Compound; Symmetry; System; Method; Remark; Result
ThAs2O7; Pm, monoclinic; -; ML-DFT (r2SCAN); -; predicted band gap 4.8 eV
Li12Mg4Co9Sn3O34; P3, trigonal; -; ML-r²SCAN+U; -; mh 9 m_e
BaSr3Cu4Ge8(001); I4/mmm, tetragonal; -; ML-DFT (r2SCAN); -; electron work function 1.8 eV
non-crystalline (SiO2)0.642(B2O3)0.258(GeO2)0.101; -; -; ML-r²SCAN with HSE06's shift; "a learned potential made the glass; this method failed a lab check"; predicted Tauc gap 6.9 eV
Mg8Co3Ag5N8; R3m, rhombohedral; -; ML-DFT (r2SCAN); -; predicted band gap 0.0 eV
Rb5UO6; C2/m, monoclinic; -; ML-DFT (r2SCAN); -; ε∞ 3.2
RhInSb2; C2/c; (301) surface; ML-DFT (r2SCAN); -; electron work function 4.4 eV
CdZnO2; I-42d, tetragonal; -; ML-r²SCAN and HSE06; -; ε∞ 4.6
amorphous Mg0.7Al0.3O1.15/Si; -; -; ML-r²SCAN with hybrid band edges; "a learned potential made the glass; this method failed a lab check"; conduction-band offset ΔEc (Mg0.7Al0.3O1.15 minus Si) 1.5 eV
RbNpTeO6(011); Imma, orthorhombic; -; ML-DFT (r2SCAN); -; ionization potential 4.1 eV
GaSi3N5; C2/c, monoclinic; -; ML-DFT (r2SCAN); without LO-TO splitting; highest Γ-point phonon frequency 1135 cm⁻¹
junction between NaTaO3 and BaZrO3 on KTaO3(001); -; -; an ML model of a dielectric-dependent hybrid + SOC; this method failed a lab check; band offset VBM(NaTaO3) − VBM(BaZrO3) 0.1 eV
NaTaWN4(110); Pna2_1, orthorhombic; from the bulk band edges; ML-hybrid DFT (HSE06); -; ionization potential 6.3 eV
K2Ba3MgO5; Pmn2_1, orthorhombic; -; ML-DFT (r2SCAN); -; predicted band gap 2.8 eV
junction between BiAlO3 and CaHfO3 on SrTiO3(001); -; -; an ML model of a dielectric-dependent hybrid + SOC; this method failed a lab check; band offset CBM(CaHfO3) − CBM(BiAlO3) 3.0 eV
Al2Ag3P4S7; Cm; -; ML-DFT (r2SCAN); without LO-TO splitting; highest Γ-point phonon frequency 555 cm⁻¹